Estimates, from a fitted model

Columns: ML-estimated bandgap [eV]; ML-estimated thermal expansion coefficient [ppm/K]; ML-estimated bulk modulus K [GPa]; ML-estimated total thermal conductivity [W/mK]; ML-estimated Debye temperature θ_D [kelvin]
AgScSiSe4 is 1.7 11.0 47 0.91 213
NaTbO2 is 5.6 14.4 90 4.65 430
Sr₁₀Si₁₆(B₂O₁₇)₃ is 7.4 9.9 100 2.14 569
BaCu₂O₄Sn is 1.9 10.5 80 2.42 300
In0.98Ga0.02P is 1.4 4.8 69 28.9 305
CeW0.25Mo0.75N3 is 1.2 8.7 160 5.5 408
Ca₁.₉₄Er₂.₀₆Bi₃ is 0.18 15.1 51 1.23 183
CsCeZn₀.₇Cd₀.₃Se₃ (Cmcm) is 2.3 17.9 25 0.79 167